Calculated results with some random noise added

Crystal; Symmetry; System; Functional; Remark; Energy of the -2/-4 transition above the valence band top [eV]
monoclinic HfO2; P21/c; Ca on Hf's site next to Mg on Hf's site; approximate HSE06; "the host may rearrange around Ca_Hf–Mg_Hf(-2); Ca_Hf–Mg_Hf(-4) may not be converged"; 2.15